# Properties predicted by machine learning for known or invented materials (not calculations)

* P63/mcm Hf5Al3N(10-10) on Fm-3m NiO(100): ML-r2SCAN+rVV10 with HSE06 band edges (remark: this method failed a lab check) electron Schottky barrier 2.2 eV
* amorphous Mg57W43 oxynitride with 47% N: ML-r2SCAN (remark: a learned potential made the glass) static relative permittivity 14
* FeNi4Zn3 in P4/mmm, (001) surface: ML-RPBE RPBE-calculated adsorption energy E_ads for CO -1.2 eV
* (11-1)-oriented LaLi2SiN3 surface in C2/m: ML-r2SCAN+rVV10 ionization potential 3.1 eV
* Co3Ga2Dy6 in P2/m: ML-r2SCAN shear modulus μ 29 GPa
* (11-20)-oriented HfAsH surface in P-6m2: ML-r2SCAN specific surface energy 1.8 J m⁻²
* MgZnF4 in I222: ML-r2SCAN+rVV10 formation energy -3.2 eV per atom
* VMgBaF7 in P21/c: ML-r2SCAN+U electron effective mass 48 mₑ